Approximate values: calculated results with some random noise added.

For a pair made of chlorine in an interstitial position and a substitutional germanium dopant in Si, the approximate HSE06 association energy (E_F at the CBM, positive = bound) is about 0.1 eV.
Approximate r2SCAN puts the association energy (Cd_Ga^+ + In_Ga^0 -> (Cd_Ga-In_Ga)^+, positive = bound) for a pair made of an indium dopant on a gallium site and a cadmium dopant on a gallium site in GaN at -0.30 eV.
System: Ca on Al's site next to N on O's site in alpha-Al2O3 (R-3c); functional: approximate PBE0; association energy (Ca_Al^- + N_O^+ -> (Ca_Al-N_O)^0, positive = bound): about 0.8 eV.
The entry for a pair made of a niobium dopant on a tungsten site and a nitrogen dopant on a selenium site in 2H-WSe2 records the approximate HSE06 association energy (N_Se^- + Nb_W^- -> (N_Se-Nb_W)^2-, positive = bound) as about -0.8 eV.
The predicted association energy (P_N^+ + P_N^+ -> (P_N-P_N)^2+, positive = bound) for a pair made of a phosphorus dopant on a nitrogen site and a phosphorus dopant on a nitrogen site in GaN, using approximate r2SCAN, is 0.59 eV.
The entry for a pair made of hydrogen in an interstitial position and a vacant magnesium site in MgO records the approximate r2SCAN association energy (Va_Mg^2- + H_i^- -> (Va_Mg-H_i)^3-, positive = bound) as -0.56 eV.
The approximate r2SCAN value of the association energy (Na_Ca^- + Na_Ca^- -> (Na_Ca-Na_Ca)^2-, positive = bound) for a pair made of a sodium dopant on a calcium site and a sodium dopant on a calcium site in fluorite CaF2 is -0.24 eV.
Note that the approximate HSE06 association energy (E_F at the VBM, positive = bound) for a pair made of a vacant gallium site and a beryllium dopant on a gallium site in GaAs (remark: Be_Ga–v_Ga(0) can rearrange into a lower defect; the host may rearrange around Be_Ga–v_Ga(0); Be_Ga–v_Ga can rearrange into a lower defect; v_Ga can rearrange into a lower defect) is 0.42 eV.
Entry for a pair made of hydrogen in an interstitial position and an yttrium dopant on a zirconium site in ZrHfO4 (Pc, an ordered alloy): approximate PBE0 association energy (Y_Zr^- + H_i^- -> (Y_Zr-H_i)^2-, positive = bound) = about 0.27 eV.
Within approximate r2SCAN, the association energy (F_O^+ + F_O^+ -> (F_O-F_O)^2+, positive = bound) for a pair made of a fluorine dopant on an oxygen site and a fluorine dopant on an oxygen site in ZrHfO4 (Pc, an ordered alloy) comes to -0.3 eV.
The approximate r2SCAN association energy (C_O^2+ + Cu_i^+ -> (C_O-Cu_i)^3+, positive = bound) for a pair made of copper in an interstitial position and a carbon dopant on an oxygen site in α-quartz SiO2 (P3_221) (remark: C_O–Cu_i(+3) may not be converged; the host may rearrange around C_O–Cu_i(+3)) is about -1.43 eV.
The approximate HSE06 result for the association energy (C_O^- + P_Si^+ -> (C_O-P_Si)^0, positive = bound) of a pair made of a phosphorus dopant on a silicon site and a carbon dopant on an oxygen site in α-quartz SiO2 is about 2.5 eV.
System: a pair made of a selenium dopant on an arsenic site and a magnesium dopant on a gallium site in GaAs; functional: approximate HSE06; association energy (E_F at the VBM, positive = bound): 0.7 eV.
Q: What is the approximate HSE06 association energy (E_F at the CBM, positive = bound) for As on Si's site next to Mg on Si's site in α-quartz SiO2 (P3221) (remark: As_Si–Mg_Si(-3) has rearranged away from the named sites; the host may rearrange around As_Si–Mg_Si(-3); As_Si–Mg_Si(-3) may not be converged)? A: about -1.7 eV.
Property: association energy (F_O^+ + N_O^2+ -> (F_O-N_O)^3+, positive = bound); system: F on O's site next to N on O's site in α-quartz GeO2 (P3121) (remark: the host may rearrange around F_O–N_O(+3); F_O–N_O(+3) may not be converged; the host may rearrange around N_O(+2)); approximate PBE0 value: -0.61 eV.
